AgInSe2 [P-1] was studied in ML-r2SCAN+rVV10, where its F_vib including zero-point energy at 200 K equals -17 meV/atom.
Within ML-r2SCAN meta-GGA, Mg3B2N4 [P212121] is found to have a F_vib including zero-point energy at 200 K of 93 meV/atom.
Within ML-r2SCAN+rVV10, Cs2RbPaSe4 [P2/m] is found to have a F_vib including zero-point energy at 200 K of -26 meV/atom.
Ba2CuGe2O7 [R32] was studied in ML-r2SCAN meta-GGA, where its F_vib including zero-point energy at 200 K equals 44 meV/atom.
Cs2NaAsO4 [Cmc21] was studied in ML-r2SCAN meta-GGA, where its F_vib including zero-point energy at 200 K equals 27 meV/atom.
Cu2InGaS4 [I-42m] was studied in ML-r2SCAN meta-GGA, where its F_vib including zero-point energy at 200 K equals 16 meV/atom.
TiPd3 [I4/mmm] was studied in ML-r2SCAN meta-GGA, where its F_vib including zero-point energy at 200 K equals 5 meV/atom.
Within ML-r2SCAN meta-GGA, CuGaTeS [Cc] is found to have a F_vib including zero-point energy at 200 K of 6 meV/atom.
Na4PO4(OH) [Pnma] was studied in ML-r2SCAN meta-GGA, where its F_vib including zero-point energy at 200 K equals 78 meV/atom.
Within ML-r2SCAN+U, NiPdF6 [P-31c] is found to have a F_vib including zero-point energy at 200 K of 47 meV/atom.
Sr2ZnO3 [C2/c] was studied in ML-r2SCAN meta-GGA, where its F_vib including zero-point energy at 200 K equals 31 meV/atom.
Within ML-r2SCAN meta-GGA, Lu3SnC [Pm-3m] is found to have a F_vib including zero-point energy at 200 K of 6 meV/atom.
NbCoSiNiAu2 [Pm] was studied in ML-r2SCAN meta-GGA, where its F_vib including zero-point energy at 200 K equals 8 meV/atom.
Within ML-r2SCAN+rVV10, SiAsTe3 [Pnma] is found to have a F_vib including zero-point energy at 200 K of -10 meV/atom.
YMgO2F [P4mm] was studied in ML-r2SCAN+rVV10, where its F_vib including zero-point energy at 200 K equals 53 meV/atom.
SbAlTe3 [Pnma] was studied in ML-r2SCAN+rVV10, where its F_vib including zero-point energy at 200 K equals -13 meV/atom.
La12Fe4Hg4Se7S21 [P63] was studied in ML-r2SCAN meta-GGA, where its F_vib including zero-point energy at 200 K equals 3 meV/atom.
Ra5Dy8Zn4O21 [I4/m] was studied in ML-r2SCAN meta-GGA, where its F_vib including zero-point energy at 200 K equals 33 meV/atom.
Within ML-r2SCAN meta-GGA, Sc2OS2 [P21/c] is found to have a F_vib including zero-point energy at 200 K of 39 meV/atom.
Within ML-r2SCAN meta-GGA, Ba2LaAsO6 [Fm-3m] is found to have a F_vib including zero-point energy at 200 K of 39 meV/atom.
Within ML-r2SCAN+rVV10, CsRbCuAs [P-1] is found to have a F_vib including zero-point energy at 200 K of -29 meV/atom.
Cu2RhCr4S8 [R-3m] was studied in ML-r2SCAN meta-GGA, where its F_vib including zero-point energy at 200 K equals 30 meV/atom.
Within ML-r2SCAN meta-GGA, SnMoO4 [I41/a] is found to have a F_vib including zero-point energy at 200 K of 50 meV/atom.
Within ML-r2SCAN meta-GGA, KCaWReO8 [I41/a] is found to have a F_vib including zero-point energy at 200 K of 53 meV/atom.
Sc2BiTe [Pbcm] was studied in ML-r2SCAN meta-GGA, where its F_vib including zero-point energy at 200 K equals -4 meV/atom.
NbIn12Mo [Pmn21] was studied in ML-r2SCAN meta-GGA, where its F_vib including zero-point energy at 200 K equals -21 meV/atom.
NbSe3 [P21/m] was studied in ML-r2SCAN+rVV10, where its F_vib including zero-point energy at 200 K equals 9 meV/atom.
Rb8HfZrO8 [P-1] was studied in ML-r2SCAN meta-GGA, where its F_vib including zero-point energy at 200 K equals 11 meV/atom.
Within ML-r2SCAN meta-GGA, Sr6Sb3P [P4/mnc] is found to have a F_vib including zero-point energy at 200 K of -19 meV/atom.
Within ML-r2SCAN meta-GGA, V2GaCrO8 [Cmmm] is found to have a F_vib including zero-point energy at 200 K of 68 meV/atom.
Within ML-r2SCAN meta-GGA, Co2NbSi [Fm-3m] is found to have a F_vib including zero-point energy at 200 K of 25 meV/atom.
Within ML-r2SCAN meta-GGA, schafarzikite-type MnSb2O4 is found to have a F_vib including zero-point energy at 200 K of 39 meV/atom.